Output of a DFT surrogate for possibly hypothetical materials

Compound & Symmetry & Theory & F$_{vib}$ including zero-point energy at 50 K [meV atom⁻¹] \\
\hline
Al1 Ba1 Be1 Cu1 O8 Pt2 & Pmmn & ML-r2SCAN & 74 \\
Zn2AuInS4 & I-42m & ML-r2SCAN+rVV10 & 34 \\
ordered Mg$_{0.25}$Hg$_{0.5}$Zn$_{0.25}$Te & I$\bar{4}$2m & ML-r2SCAN+rVV10 & 18 \\
copper ruthenium fluoride CuRuF$_{6}$ & P$\bar{1}$ & ML-r2SCAN & 55 \\
cadmium indium titanium sulfide Cd$_{2}$InTiS$_{5}$ & Cmc2$_{1}$ & ML-r2SCAN+rVV10 & 34 \\
C$_{10}$H$_{10}$B$_{2}$N$_{4}$ & P2$_{1}$/m & ML-r2SCAN & 208 \\
Ba1 Ca2 Ge9 Ir6 S12 & P$\bar{1}$ & ML-r2SCAN & 39 \\
intermetallic Zr$_{6}$FeIr$_{17}$ & P$\bar{1}$ & ML-r2SCAN & 27 \\